Surrogate-model predictions

* SrY$_2$O$_4$ (001) (Pnma)/Ca$_4$Sb$_2$O (001) (I4/mmm) junction: ML-predicted r2SCAN+rVV10 interface separation energy 0.88 J m-2
* LiNbO$_2$ (0001) (P6$_3$/mmc)/AgGaS$_2$ (103) (I$\bar{4}$2d) junction: ML-predicted r2SCAN+rVV10 interface separation energy 0.83 J m-2